# Predictions of a model fitted to DFT

Q: What does ML-LDA give for Rh3Mg2As3 in Immm?
A: The shear modulus is 44.9 GPa.

Task: estimate the ML-r2SCAN result for Pt5Co6V9Nb6U4 in P6_3/mmc.
Answer: shear modulus 86 GPa

Q: What does ML-r2SCAN give for Ga4MgCa in Immm?
A: The shear modulus is 34.7 GPa.

Task: estimate the ML-r²SCAN+rVV10 result for InAgSiSe4 in I-4.
Answer: shear modulus 16.3 GPa